Machine-learning estimates, not calculations

| formula | theory | remark | work of separation [J/m^2] |
|---|---|---|---|
| YPd3(110) on La2TiO5(001) | estimated r²SCAN+rVV10 | this method failed a lab check: work of separation | 2.12 |
| titanium disilicide (111) [Fddd] on barium zinc fluoride (110) | estimated r²SCAN+rVV10 | this method failed a lab check: work of separation | 0.73 |
| I4/mmm NbGa3(101) on Imm2 Cu2GeTe3(121) | estimated r²SCAN+rVV10 | - | 1.94 |
| TmTl(111) on vanadium aluminum carbide (0001) | estimated r²SCAN+rVV10 | - | 3.04 |
| ditungsten carbide (010) on tantalum(111) | estimated r²SCAN+rVV10 | - | 6.01 |
| palladium monotelluride (10-10) on V2GaC(10-10) | estimated r²SCAN+rVV10 | - | 1.27 |
| niobium-germanium(111) on bismuth selenide (0001) | estimated r²SCAN+rVV10 | this method failed a lab check: work of separation | 2.42 |
| iron platinum (101) on Cu3Au(111) | estimated r²SCAN+rVV10 | - | 3.49 |
| LiTl(100) on diplatinum silicide (101) | estimated r²SCAN+rVV10 | - | 2.43 |
| trimolybdenum silicide (100) on Na2HgO2(001) | estimated r²SCAN+rVV10 | this method failed a lab check: work of separation | 2.04 |
| P41212 SiO2(001) on Ia-3 In2O3(110) | estimated r²SCAN+rVV10 | - | 2.3 |
| C2/m TaSb2(20-1) on Pnnm CaCl2(010) | estimated r²SCAN+rVV10 | this method failed a lab check: work of separation | 0.2 |
| P4/mmm CoPt(001) on I4/mmm TiH2(101) | estimated r²SCAN+rVV10 | - | 4.07 |
| MnP-structured iridium monosilicide (011)–lanthanum(111) interface | estimated r²SCAN+rVV10 | this method has passed no lab check, and failed one on pairs that react | 3.44 |
| nickel monoboride (111) on yttrium dihydride (110) | estimated r²SCAN+rVV10 | - | 2.22 |
| rhodium(111) on AgScO2(01-12) | estimated r²SCAN+rVV10 | this method failed a lab check: work of separation | 1.63 |